A fitted model's guesses for real and hypothetical materials (not first-principles results).

Within ML-r²SCAN, Pd6Cu2Ga (C2/m) is found to have an imaginary part of the interband dielectric function at 5 eV of 5.56.
Cd4Ag4As2O9 (P-1) (temp. 300 K) was studied in ML-r²SCAN, where its median relaxation time of heat-carrying phonons equals 5.3 ps.
Within ML-r²SCAN+rVV10 shifted to the HSE06 gap, Na2ZnSiTe4 (I-4) is found to have a n(E ⊥ c) at 589 nm of 2.74.
Within ML-r²SCAN, BaZnTi2 (Cmcm) is found to have an imaginary part of the interband dielectric function at 5 eV of 4.25.
FeCo3Rh2 (P2/c) was studied in ML-r²SCAN, where its maximum on-site magnetic moment equals 3.09 Bohr magnetons.
the interface between IrSi and GaN (10-10) was studied in ML-r²SCAN with HSE06 band edges (remark: this method failed a lab check), where its Schottky barrier to the valence band equals 2.35 eV.
ZnSc3GaAl2O10 (C2/c) was studied in ML-r²SCAN, where its Young's modulus equals 215 GPa.
Within ML-r²SCAN+U, MgMnO2 (R-3m) is found to have a lateral contraction ratio ν of 0.256.